Learned estimates of DFT results for known or invented materials (not calculations).

## LaMgAgAu (space group F-43m), (110) surface
ML-r²SCAN results
electron work function: 3.09 eV

## a-Sb10Se45Si9Te36
ML-r2SCAN+D3 results
remark: a learned potential made the glass
formation energy: -0.09 eV/atom

## TlTe3 (space group Im-3m, cubic)
ML-r2SCAN+rVV10, from the Fermi surface results
⟨ħω_p⟩: 7.46 eV

## Mg2Ir2Au3Sn (space group Cm, monoclinic)
ML-r²SCAN results
heat of formation: -0.31 eV/atom

## Pm-3m CsPbF3(110) with an I4/mcm KN3(100) overlayer
ML-r2SCAN+rVV10 with HSE06 band edges results
valence band discontinuity ΔE_v (positive if higher in KN3): -0.97 eV

## BiErS3 (space group P-1, triclinic)
ML-r2SCAN+D4 results
remark: without LO-TO splitting
highest-frequency Γ mode without LO–TO splitting: 312 cm^-1

## Ba5Ge2N6 (space group C2/c, monoclinic), C_{Ge}
an ML model of the study of a defect (r2SCAN, against HSE06's band edges) results
remark: further charges may be stable
E_f(defect) at E_F = (E_V + E_C)/2 for the most favorable chemical potentials: 1.58 eV

## CoCuSe2O6F5 (space group P-1, triclinic)
ML-r2SCAN+rVV10 and HSE06 results
total (electronic + ionic) dielectric constant: 5.78

## MgPtAl (space group P-62m, hexagonal), neutral V_{Mg}, under magnesium-rich conditions
ML-r²SCAN results
formation energy E_f: 1.97 eV

## Mn6Sb7N (space group C2/m, monoclinic)
ML-r²SCAN results
plasma frequency ω_p: 3.12 eV

## Sr2AgFeO6 (space group C2/m)
ML-r²SCAN results
shear modulus: 38.5 GPa

## InAlSb2 (space group I-42d), Cr on In's site
ML-r2SCAN+rVV10 with HSE06 band edges results
remark: further charges may be stable
trap level E_t − E_v (0/1−): 0.54 eV

## GdSb2O4I (space group P21/c)
ML-r²SCAN results
direction-averaged phonon thermal conductivity of the isotopically pure crystal at 300 K from the Boltzmann transport equation with r2SCAN: 2.93 W/(m K)

## Cd3SiS5 (space group P4/nmm, tetragonal)
ML-r²SCAN results
total (electronic + ionic) dielectric constant: 11.0

## Cs4DyY3Se4S4 (space group P63mc, hexagonal)
ML-r2SCAN+rVV10 results
valence-band hole effective mass: 1.00 mₑ

## Ba3YP3 (space group Cmce, orthorhombic), at a temperature of 300 K
ML-r2SCAN+rVV10 results
isotopically pure lattice thermal conductivity: 1.08 W/(m K)

## amorphous Al0.5Sc0.5O1.09B0.27 on 4H-SiC
ML-r2SCAN with hybrid band edges results
remark: a learned potential made the glass; this method failed a lab check
conduction-edge offset (Al0.5Sc0.5O1.09B0.27 relative to 4H-SiC): 1.07 eV

## Os7Al (space group Fm-3m, cubic), (110) surface
ML-r²SCAN results
γ_surf: 3.11 J m⁻²

## C6H2ClLi2N9 (space group P1, triclinic)
ML-r2SCAN+rVV10 results
valence-band hole effective mass: 8.7 mₑ

## CuBe2InS4 (space group I-4, tetragonal), (101) surface
ML-r²SCAN results
γ_surf: 0.67 J m⁻²

## Fm-3m Pd(111) grown on Fd-3m NdPt2(111)
ML-r2SCAN+rVV10 results
remark: this method failed a lab check
work of separation W_sep: 3.94 J m⁻²

## a-Ti0.7Y0.3O1.85/GaP insulator-semiconductor interface
ML-r2SCAN with hybrid band edges results
remark: a learned potential made the glass; this method failed a lab check
conduction-edge offset (Ti0.7Y0.3O1.85 relative to GaP): 0.36 eV

## amorphous Si45La33Y16Ti6 oxynitride with 31% N
ML-HSE06 results
remark: a learned potential made the glass
estimated E_gap (incl. tail states): 3.81 eV

## KHI2 (space group Pmn21)
ML-r2SCANh results
remark: without LO-TO splitting
highest-frequency Γ mode without LO–TO splitting: 1140 cm^-1

## TiO2 (space group Im-3m), (321) surface
ML-r²SCAN results
ionisation energy: 7.63 eV

## DyH2I (space group R-3m, rhombohedral)
ML-HSE06 results
remark: 4f levels left out
estimated electronic band gap: 2.15 eV

## PtIn2/Si(111) interface
ML-r2SCAN with HSE06 band edges results
remark: this method failed a lab check
Schottky barrier to the conduction band: 0.74 eV

## PbHf0.75Ti0.25O3–LaScO3 heterointerface, coherently strained to (001)-oriented SrHfO3
an ML model of a dielectric-dependent hybrid+SOC results
remark: this method failed a lab check
conduction band discontinuity ΔE_c (positive if higher in LaScO3): 2.00 eV

## Sn–AlAs0.75P0.25 heterointerface, coherently strained to (001)-oriented InP
ML-HSE06+SOC results
remark: this method failed a lab check
conduction band discontinuity ΔE_c (positive if higher in AlAs0.75P0.25): -0.21 eV

## CuCdAlTe3 (space group P1, triclinic)
ML-r2SCAN+rVV10 results
estimated electronic band gap: 1.32 eV

## ordered In0.5Ga1.5O3 (space group Cm, monoclinic)
ML-r2SCAN+rVV10 results
estimated electronic band gap: 2.39 eV

## lanthanum(III) molybdate (space group Pbcn, orthorhombic), Mo_{La}
ML-r2SCAN with HSE06 band edges results
remark: further charges may be stable
trap level E_t − E_v (1+/0): 3.38 eV